## CaZnO2 (space group I4/mmm)
ML-r2SCAN results
r2SCAN high-frequency relative permittivity: 4.22

## a-SiO₂/a-HfO₂ (oxide layer: 75% Ta + 25% La)
ML-r2SCAN results
remark: a learned potential made the glass; this method failed a lab check; the HfO2 is largely crystalline
ΔVT: -0.264 V